ML estimates for possibly hypothetical materials (not first-principles results):

lanthanum borate (Fdd2), (110) surface plane by ML-r2SCAN+U -> surface formation energy 0.86 J/m^2
L12 NbRh3 (111) with a B2 VTc (110) overlayer by ML-r2SCAN+rVV10 (remark: this method failed a lab check) -> work of interfacial separation 5.72 J/m^2
ScCoNiGa (F-43m) by ML-r2SCAN meta-GGA -> unscreened plasma frequency 4.11 eV
Ge0.9375Si0.0625/Ge heterojunction, pseudomorphic on In0.125Ga0.875As(001) by ML-HSE06+SOC (remark: this method failed a lab check) -> Ev(first layer) - Ev(second layer) -0.03 eV
SrZr0.5Ti0.5O3/SrHfO3 on KTaO3(001) by an ML model of a dielectric-dependent hybrid+SOC (remark: this method failed a lab check) -> Ec(second layer) - Ec(first layer) 1.46 eV
LaC2O4·2H2O (P21/c), neutral H vacancy, H-rich by ML-r2SCAN+rVV10 -> formation energy 2.50 eV
Ca2As2S6 (P2_1/c), point defect H_{i}, under the most favorable growth conditions for the defect by ML-r2SCAN with HSE06 band edges (remark: further charges may be stable) -> defect formation energy with EF halfway between the VBM and CBM 1.38 eV
Tm2Pd2Pb (P4/mbm), (211) surface plane by ML-r2SCAN meta-GGA -> surface formation energy 1.15 J/m^2
Ag2PdO3 (P63cm) by ML-r2SCAN and r2SCAN+rVV10 -> optical permittivity ε_opt 11.4
Fd-3m YPt2(100) on P63/mmc BaAgP(10-10) by ML-r2SCAN+rVV10 with HSE06 band edges (remark: this method failed a lab check) -> electron injection barrier 0.59 eV
Cs2Ce3NCl4 (Cm) by ML-r2SCAN+rVV10 -> estimated E_gap 0.00 eV
In0.9375Ga0.0625As/In0.4375Al0.5625As0.25Sb0.75 on In0.8125Al0.1875As(001) by ML-HSE06+SOC (remark: this method failed a lab check) -> Ev(first layer) - Ev(second layer) -0.41 eV